Machine-learned estimates follow: all values approximate what the named method would give, and none is a calculation or measurement. Some random noise has been added.

The ML-HSE06 incremental binding energy (separate cluster and interstitial minus the combined complex, all neutral) for zirconium at an interstitial site bound to a vacancy with one As on neighbouring lattice sites in diamond-cubic Ge (Fd-3m) is 3.1 eV.
For the segregation energy for interstitial manganese in the interfacial region of a-ZrO1.71N0.19/SiGe3(001) (remark: an idealized interface; a learned potential made the glass), the ML-r²SCAN value is -1.1 eV.
ML-r²SCAN puts the work of separation (relaxed, with the impurity staying on whichever surface gives the lower energy) for Al(111) on B-terminated HfB2(0001) with sulfur at a dose of 1.2e15 cm^-2 trapped beneath the film (remark: not checked against measurements) at about 1.24 J/m^2.
If ML-HSE06 is used for a hydrogen interstitial adjacent to lithium incorporated on the magnesium sublattice in MgO, the resulting binding energy for neutral defects (positive means attraction) is about 5.3 eV.
The E_b for neutral defects (positive = bound) that ML-HSE06 assigns to the Ni_Ge-Nb_i associate in zinc-blende SiGe (#216, an ordered alloy) is 2.4 eV.
ML-r²SCAN | Au(111) on NbSi2(11-21) with an amount of sulfur equivalent to 0.19 ML where the two meet (remark: not checked against measurements) | relaxed separation work (lower of the values for leaving the impurity on the film or on the substrate) | 1.0 J/m^2
Applied to a vacant site bordered by two Se and two Ge in substitutional positions in silicon, ML-HSE06 gives the total association energy (energy released when the vacancy and all dopants come together, all species neutral) as 6.27 eV.
Note on aluminum at an interstitial site next to chlorine at an interstitial site (Al_i–Cl_i) in zinc blende gallium monoarsenide: binding energy (positive if they attract) (between neutral defects) with ML-HSE06 is 1.1 eV.
If you need the binding energy of the complex for neutral pair from neutral constituents (> 0 is attractive) for the Ni–Li complex (Ni_i–Li_i) in zinc-blende SiGe (modeled as an ordered alloy), ML-HSE06 gives 0.7 eV.
This section concerns one carbon atom in an interstitial position at the boundary between Si(111) and a film of RhGa (remark: an idealized interface), whose dopant segregation energy (positive if the dopant prefers the semiconductor interior to every interface site) in ML-r²SCAN is about -1.6 eV.
